compound	symmetry	method	remark	result
Ir(111) on SrHfO3(001) (orthorhombic perovskite structure)	-	ML-r2SCAN+rVV10	this method failed a lab check	interface separation energy 1.53 J/m^2
amorphous Ta55Ti26Nb14Si5 oxide	-	ML-r2SCAN	a learned potential made the glass	static k value 20.3
Cd₆Si₃Ag₂Se₁₃	C2	ML-r2SCAN+rVV10	-	κ_L (avg., isotopically pure, 300 K, r2SCAN-BTE) 0.84 W/mK
Co₂FeAl(111) (Fm3̄m) contact on Ca₂PI(0001) (R3̄m)	-	ML-r2SCAN+rVV10 with HSE06 band edges	this method failed a lab check	E_c − E_F at the interface 0.94 eV